Estimated by a model fitted to DFT

compound & symmetry & case & theory & remark & result \\
\hline
tetragonal hafnium silicate & I41/amd, tetragonal & Zr replacing Si neighboring a Hf-site vacancy & ML-estimated hybrid DFT (HSE06) & shallow levels aren't counted & transition level ε(0/-2) measured down from the CBM 5.42 eV \\
ZrSiO4 & I41/amd & Al on Si's site next to Zn on Si's site & surrogate hybrid DFT (HSE06) & - & E_bind ((Al_{Si}–Zn_{Si})′ from Al_{Si}′ + Zn_{Si}^×, positive = bound) 0.35 eV \\
alpha-beryllium oxide & - & Te replacing O neighboring an interstitial F atom & ML-estimated hybrid DFT (HSE06) & - & E_bind ((Te_{O}–F_{i})′ from Te_{O}^× + F_{i}′, positive = bound) 1.23 eV \\
MgO & Fm-3m & As migration by the interstitial mechanism, rock-salt, charge +1 & ML-estimated hybrid DFT (HSE06) & - & migration barrier 1.04 eV \\